Estimated by a model fitted to DFT

Q: What does ML-predicted r²SCAN+rVV10 give for a Ni2Ge(100)/TaN(10-10) [P-6m2] junction?
A: The separation work is 1.7 J/m2.

Task: estimate the ML-predicted r²SCAN+rVV10 result for I4/mcm V5Si3(101) on Pm-3m LuMg(111).
Answer: separation work 3.3 J/m2

Task: estimate the ML-predicted r²SCAN+rVV10 result for a Hf3AlN(001)/SnO2(101) junction (remark: this method failed a lab check: work of separation).
Answer: separation work 4.61 J/m2

Task: estimate the ML-predicted r²SCAN+rVV10 result for a CrB4(100)/cubic ZnS(110) junction (remark: this method failed a lab check: work of separation).
Answer: separation work 2.61 J/m2

Q: What does ML-predicted r²SCAN+rVV10 give for a LaPb3(100)/Rb2Se3(010) junction (remark: this method failed a lab check: work of separation)?
A: The separation work is 0.99 J/m2.

Task: estimate the ML-predicted r²SCAN+rVV10 result for a NdPt2(100)/tetragonal YSi2(001) junction.
Answer: separation work 3.54 J/m2

Q: What does ML-predicted r²SCAN+rVV10 give for I-4 Cu2ZnGeTe4(001) on P42/nmc HgI2(001)?
A: The separation work is 0.28 J/m2.

Task: estimate the ML-predicted r²SCAN+rVV10 result for the interface between Ce(001) and B-terminated MgB2(0001) (remark: this method has passed no lab check, and failed one on pairs that react).
Answer: ideal work of separation (W_sep) 5.12 J/m2

Task: estimate the ML-predicted r²SCAN+rVV10 result for the interface between Ir(111) and baddeleyite-type HfO2(001) (remark: this method failed a lab check: a work of adhesion's change between two substrates).
Answer: ideal work of separation (W_sep) 1.48 J/m2

Q: What does ML-predicted r²SCAN+rVV10 give for Au(111) on Sb2O3(100) (valentinite structure) (remark: this method failed a lab check: a work of adhesion's change between two substrates)?
A: The ideal work of separation (W_sep) is 0.57 J/m2.

Q: What does ML-predicted r²SCAN+rVV10 give for the interface between Rh(001) and NaTaO3(001) (remark: this method failed a lab check: a work of adhesion's change between two substrates)?
A: The ideal work of separation (W_sep) is 1.39 J/m2.

Q: What does ML-predicted r²SCAN+rVV10 give for an AlInAs2(112) [zincblende (110)]/SiS2(010) junction?
A: The separation work is 0.2 J/m2.

Task: estimate the ML-predicted r²SCAN+rVV10 result for I41/amd WB(001) on P6/mmm MgB2(10-11).
Answer: separation work 3.57 J/m2

Task: estimate the ML-predicted r²SCAN+rVV10 result for a BiTi8O7(010)/BaNbO3(100) junction.
Answer: separation work 1.41 J/m2

Q: What does ML-predicted r²SCAN+rVV10 give for a Li(100)/hexagonal C(0001) junction?
A: The separation work is 0.75 J/m2.

Q: What does ML-predicted r²SCAN+rVV10 give for I41/amd Sn(101) on R-3m MgAl2Se4(0001) (remark: this method failed a lab check: work of separation)?
A: The separation work is 0.26 J/m2.